compound	symmetry	theory	result
HgMg₇P₁₄Rb₂₈	R3̄	ML-DFT-r2SCAN	high-frequency dielectric constant ε∞ (r2SCAN) 5.2
CaHgO₂	R3̄m	ML-DFT-r2SCAN	high-frequency dielectric constant ε∞ (r2SCAN) 3.9
KMoNbO₆	Cm	ML-DFT-r2SCAN	high-frequency dielectric constant ε∞ (r2SCAN) 4.3
Mo₂O₁₄TeW₃	P2₁/c	ML-DFT-r2SCAN	high-frequency dielectric constant 6.2
Bi₅Ga₂O₁₈Pa₃	P1̄	ML-HSE06, on the structure from r2SCAN+rVV10	high-frequency dielectric constant (HSE06) 5.1
AsCsSiTe	P4̄3m	ML-DFT-r2SCAN	high-frequency dielectric constant ε∞ (r2SCAN) 5.6
AlCuGeSe₄	I4̄	ML-DFT-r2SCAN	high-frequency dielectric constant 8.0
GdO₄Ta	C2/c	ML-r2SCANh	high-frequency dielectric constant 4.2
Ge₂NiO₅	C2/c	ML-r2SCAN+U and HSE06	high-frequency dielectric constant 3.8
Ni₂O₁₂PbSc₆	P3̄	ML-DFT-r2SCAN	high-frequency dielectric constant ε∞ (r2SCAN) 5.1
Cs₂LuS₂ScTe₂	P3̄m1	ML-DFT-r2SCAN	high-frequency dielectric constant 6.0
Ba₃KO₆Ta	R3̄c	ML-DFT-r2SCAN	high-frequency dielectric constant 3.8
CCd₃O₁₁Sc₄	R3̄m	ML-PBE0	high-frequency dielectric constant 3.9
GeMgN₂	I4̄2d	ML-DFT-r2SCAN	high-frequency dielectric constant 4.7
La₂O₈Si₂Sr	R3̄m	ML-DFT-r2SCAN	high-frequency dielectric constant 3.7
Cu₂SSrTe	Pnma	ML-DFT-r2SCAN	high-frequency dielectric constant ε∞ (r2SCAN) 9
C₁₁H₂₀N₂O₂	Pc	ML-DFT-r2SCAN	high-frequency dielectric constant ε∞ (r2SCAN) 2.4
C3H5ClN2O	P21/c	ML-r2SCAN+U and r2SCAN+U+rVV10	high-frequency dielectric constant 2.8
Ba₂MgS₁₂Ti₃Y₂	P1	ML-DFT-HSE06	high-frequency dielectric constant 6.6
BaClF₄Mn₂O₄P	P1̄	ML-DFT-HSE06	high-frequency dielectric constant 2.7
BaNd2ZnO5	I4/mcm	ML-HSE06, on the structure from r2SCAN	high-frequency dielectric constant (HSE06) 4.2
F₂₂H₈P₂Rb₃TaTl₄	P1	ML-DFT-r2SCAN	high-frequency dielectric constant ε∞ (r2SCAN) 2.3
BaGa₂S₇Sc₂	C2/c	ML-DFT-HSE06	high-frequency dielectric constant 5.6
Ba2YNbO6	C2/m	ML-DFT-r2SCAN	high-frequency dielectric constant 4.5